Rough figures, taken from calculations and perturbed at random

Task: estimate the approximate HSE06 result for the B–Ti complex (BSi–TiHf) in hafnon (HfSiO₄).
Answer: binding energy (positive if they attract) (B_Si(-1) + Ti_Hf(-2) → B_Si–Ti_Hf(-3)) -0.96 eV

Task: estimate the approximate HSE06 result for S on Ge's site next to a vacancy of Ge in diamond-cubic Ge (space group Fd-3m).
Answer: binding energy (positive if they attract) (S_Ge(0) + v_Ge(-2) → S_Ge–v_Ge(-2)) 2.31 eV

Q: What does approximate HSE06 give for Zn on Ga's site next to a vacancy of Sb in zinc-blende GaSb (space group F-43m) (remark: v_Sb can rearrange into a lower defect)?
A: The binding energy (positive if they attract) (Zn_Ga(-1) + v_Sb(+1) + 2 h⁺ → Zn_Ga–v_Sb(+2)) is 0.84 eV.

Task: estimate the approximate HSE06 result for a vacancy of Al next to a vacancy of O in alpha-Al2O3 (space group R-3c) (remark: v_Al can rearrange into a lower defect).
Answer: binding energy (positive if they attract) (v_Al(-1) + v_O(+2) → v_Al–v_O(+1)) 2.81 eV

Task: estimate the approximate HSE06 result for the As–P complex (AsC–PC) in diamond (C) (remark: As_C–P_C(-2) has rearranged away from the named sites; the host may rearrange around As_C–P_C(-2)).
Answer: binding energy (positive if they attract) (As_C(0) + P_C(0) + 2 e⁻ → As_C–P_C(-2)) 2.88 eV

Q: What does approximate HSE06 give for the Ga–In complex (GaSi–InSi) in Si?
A: The binding energy (positive if they attract) (between neutral defects) is 0.55 eV.

Task: estimate the approximate HSE06 result for a boron–nitrogen divacancy (VB–VN) in zinc-blende BN (remark: v_N can rearrange into a lower defect).
Answer: binding energy (positive if they attract) (v_B(0) + v_N(+1) → v_B–v_N(+1)) 2.49 eV

Task: estimate the approximate HSE06 result for Cu on Ga's site next to a vacancy of As in zinc-blende GaAs (space group F-43m) (remark: the host may rearrange around Cu_Ga–v_As(-3); v_As can rearrange into a lower defect).
Answer: binding energy (positive if they attract) (Cu_Ga(-2) + v_As(-1) → Cu_Ga–v_As(-3)) 0.1 eV

Q: What does approximate HSE06 give for the Zr–O complex (Zr_In–Oᵢ) in cubic In₂O₃?
A: The binding energy (positive if they attract) (Zr_In(+1) + O_i(0) → Zr_In–O_i(+1)) is 1.3 eV.

Task: estimate the approximate HSE06 result for Zr on La's site next to a vacancy of O in hexagonal La2O3 (space group P-3m1) (remark: a level of Zr_La(0) may be missing).
Answer: binding energy (positive if they attract) (between neutral defects) 0.07 eV

Task: estimate the approximate HSE06 result for the Cl–In complex (ClTe–InCd) in CdTe.
Answer: binding energy (positive if they attract) (Fermi level at the valence band's top) -0.7 eV

Q: What does approximate HSE06 give for Al on Ga's site next to C on N's site in wurtzite GaN (space group P63mc)?
A: The binding energy (positive if they attract) (between neutral defects) is -0.8 eV.

Task: estimate the approximate HSE06 result for P on Te's site next to a vacancy of Zn in ZnTe (space group F-43m) (remark: P_Te–v_Zn can rearrange into a lower defect).
Answer: binding energy (positive if they attract) (between neutral defects) 0.65 eV

Task: estimate the approximate HSE06 result for the C–Si complex (CO–SiZr) in monoclinic ZrO₂.
Answer: binding energy (positive if they attract) (C_O(-2) + Si_Zr(0) → C_O–Si_Zr(-2)) 0.57 eV

Q: What does approximate HSE06 give for the Mg–vacancy complex (MgHf–VO) in monoclinic HfZrO₄ (space group Pc) (ordered arrangement of the alloy atoms)?
A: The binding energy (positive if they attract) (Mg_Hf(-2) + v_O(0) → Mg_Hf–v_O(-2)) is 0.09 eV.

Q: What does approximate HSE06 give for the N–Sn complex (NO–SnHf) in monoclinic HfO₂?
A: The binding energy (positive if they attract) (N_O(+1) + Sn_Hf(0) → N_O–Sn_Hf(+1)) is 0.12 eV.

Task: estimate the approximate HSE06 result for Sn on Ga's site next to interstitial O in beta-Ga2O3 (space group C2/m).
Answer: binding energy (positive if they attract) (Sn_Ga(+1) + O_i(+1) → Sn_Ga–O_i(+2)) 0.12 eV

Task: estimate the approximate HSE06 result for the O–N complex (O_N–Nᵢ) in AlN (remark: the host may rearrange around O_N–N_i(+1)).
Answer: binding energy (positive if they attract) (O_N(+1) + N_i(0) → O_N–N_i(+1)) 0.31 eV

Q: What does approximate HSE06 give for the B–vacancy complex (BMg–VO) in MgO (remark: B_Mg–v_O can rearrange into a lower defect)?
A: The binding energy (positive if they attract) (B_Mg(+1) + v_O(+2) → B_Mg–v_O(+3)) is 0.21 eV.

Task: estimate the approximate HSE06 result for O on Se's site next to Re on W's site in 2H-WSe2 (space group P63/mmc) (remark: the donor level of Re_W is probably too deep).
Answer: binding energy (positive if they attract) (O_Se(0) + Re_W(-1) → O_Se–Re_W(-1)) 0.22 eV

Q: What does approximate HSE06 give for the vacancy–H complex (V_S–Hᵢ) in 2H-MoS₂?
A: The binding energy (positive if they attract) (Fermi level at the conduction band's bottom) is 1.81 eV.

Q: What does approximate HSE06 give for the Ca–vacancy complex (CaY–VO) in cubic Y₂O₃ (space group Ia-3)?
A: The binding energy (positive if they attract) (Ca_Y(-1) + v_O(+2) → Ca_Y–v_O(+1)) is 0.71 eV.

Task: estimate the approximate HSE06 result for Al on Zn's site next to Na on Zn's site in wurtzite ZnO (space group P63mc) (remark: a level of Na_Zn may be missing).
Answer: binding energy (positive if they attract) (between neutral defects) 2.77 eV

Q: What does approximate HSE06 give for Mg on Sc's site next to N on O's site in cubic Sc2O3 (space group Ia-3)?
A: The binding energy (positive if they attract) (Mg_Sc(-1) + N_O(+2) → Mg_Sc–N_O(+1)) is 1.58 eV.